Estimated by a model fitted to DFT

According to ML-predicted HSE06, a complex of substitutional P on the O site and Nb at a site normally held by Ge at nearest-neighbour separation in argutite (GeO2) has a binding energy (positive if they attract) (between neutral defects) of 2.04 eV.
At the estimated HSE06 level, As replacing a C atom next to a Mn_i interstitial in diamond (C) (remark: shallow levels aren't counted) shows a ε(+2/+1) referenced to the valence band edge of 2.5 eV.
At the ML-predicted HSE06 level, a single Hf atom replacing Al immediately neighbouring one P atom in place of a host Al atom in rhombohedral LaAlO3 (remark: shallow levels aren't counted) shows a transition level above valence band (0/-1) of 5.31 eV.
At the ML-estimated HSE level, an interstitial vanadium atom paired with Ta substituting for Zr in monoclinic O2Zr (remark: shallow levels aren't counted) shows a (2+/3+) thermodynamic transition level above the valence band edge of 2.94 eV.